# Approximate values from a learned model for materials that may not exist

ML-HSE predicts that Ba2ScMoO6 (P42/mnm) has a predicted bandgap of 0.99 eV.
ML-r²SCAN gives a (001)-oriented TmTi2Ge10Ir4 surface (P4/mmm) a γ_surf of 1.22 J m-2.
ML-r²SCAN+rVV10 gives monolayer MoTe2 on Al(110) an unrelaxed work of adhesion of 0.58 J m-2.
ML-r²SCAN+U gives Th2CaO5 (P21/c) a mh of 2.90 m0.
ML-r²SCAN gives a (100)-oriented IrSbS surface (Pbca) an ionization potential (IP) of 5.14 eV.
ML-HSE06+SOC gives the junction between Al0.5Ga0.5As0.625P0.375 and SiGe (Ge fraction 0.34375), (001) orientation, at the in-plane lattice constant of GaAs (remark: this method failed a lab check) a VBM of Al0.5Ga0.5As0.625P0.375 relative to Si0.65625Ge0.34375 of -0.51 eV.
ML-HSE predicts that C12H8N4S4Zn (C2/c) has a predicted bandgap of 3.61 eV.
ML-r²SCAN+rVV10 gives Sc4BiS3 (P63/mmc) a formation energy of -1.80 eV per atom.
ML-r²SCAN+rVV10 with HSE06 band edges predicts that the bcc Nb(110)/cubic C(100) interface, coincidence cell 2 (remark: this method failed a lab check) has a Schottky barrier height for electrons of 4.16 eV.
ML-PBE0 gives a fluorine-site vacancy (v_F) in BaV2F12 (Fd-3) (remark: further charges may be stable) a (0/-) thermodynamic transition level above the valence band edge of 6.21 eV.
ML-r²SCAN+U gives Fe2SnSBrO4F6 (Pm) an average electron effective mass of 13.0 m0.
ML-r²SCAN+rVV10 predicts that a-Al0.47Si0.29P0.24OxNy (N/(N+O) = 0.35) (remark: a learned potential made the glass) has a formation energy per atom (E_form) of -2.26 eV per atom.
ML-r²SCAN+rVV10 predicts that Ge2N2Te (Cmc21) has a predicted bandgap of 1.00 eV.
ML-r²SCAN predicts that the interface between crystalline Ta3NbC4 and amorphous HfO2, with 2 interfacial O atoms per nm² (remark: a learned potential made the glass; this method failed a lab check) has a WF_eff of 4.65 eV.
ML-r²SCAN+rVV10 predicts that amorphous Ge44S30Se26 (remark: a learned potential made the glass) has a density of 3.98 g/cm3.
ML-r²SCAN+rVV10 predicts that GdRhCl6 (C2) has an average electron effective mass of 3.0 m0.
ML-HSE06+SOC predicts that the junction between GaAsP (P fraction 0.6875) and Al0.3125Ga0.6875As0.5P0.5, (001) orientation, at the in-plane lattice constant of GaAs (remark: this method failed a lab check) has a CBM of Al0.3125Ga0.6875As0.5P0.5 relative to GaAs0.3125P0.6875 of 0.02 eV.
ML-r²SCAN gives RuO2 deposited on AlGaN2(000-1) an interface energy of -2.40 J m-2.
ML-r²SCAN predicts that Y3CoC3 (Cmcm) has a formation energy of -0.35 eV per atom.
ML-HSE predicts that phosphorus substituting for silicon (PSi) in Na2SiO2(OH)2·4H2O (P-1) (remark: further charges may be stable) has a (+/0) thermodynamic transition level above the valence band edge of 5.40 eV.
ML-r²SCAN+U and HSE06 predicts that TlFeIrO6 (P312) has an electronic dielectric constant of 10.0.
ML-r²SCAN+rVV10 with HSE06 band edges predicts that single-layer MoSi2N4 contacted by Fe(110) (remark: this method failed a lab check) has a Schottky barrier height for electrons of 0.33 eV.
ML-r²SCAN predicts that BaGe on GaN(0001) has an interface energy of 1.36 J m-2.
ML-r²SCAN+rVV10 predicts that a-TeO2-GeO2-Nb2O5-Al2O3 (21.7 mol% GeO2, 6.5 mol% Nb2O5 and 2.2 mol% Al2O3, balance TeO2) (remark: a learned potential made the glass) has a modulus of elasticity of 53 GPa.
ML-LDA predicts that MgRhAuZn (F-43m) has a formation energy of -0.46 eV per atom.
ML-r²SCAN+rVV10 gives Cs2ScGa2 (I4/mmm) a predicted bandgap of 0.00 eV.
ML-r²SCAN+rVV10 gives a η′-Cu6Sn5(100)/bcc Ta(110) junction (remark: this method failed a lab check) a W_sep of 3.30 J m-2.
ML-r²SCAN gives Pd2As on GaSb(001) an interface energy of 0.19 J m-2.
ML-HSE predicts that Sr3Lu2Hf2O10 (Cm) (remark: without LO-TO splitting) has a maximum zone-center phonon frequency (no LO-TO splitting) of 764 cm^-1.
ML-r²SCAN+rVV10 with HSE06 band edges gives Bi(0001) on ZrO2-ended BaZrO3(001) (cubic perovskite structure) a Schottky barrier height for electrons of 2.42 eV.
ML-HSE gives a selenium-site vacancy (VSe) in MgSe (R3m) (remark: further charges may be stable) a (0/-) thermodynamic transition level above the valence band edge of 3.76 eV.
ML-r²SCAN gives MgSc4Al6O16 (C2/m) a B0 of 169 GPa.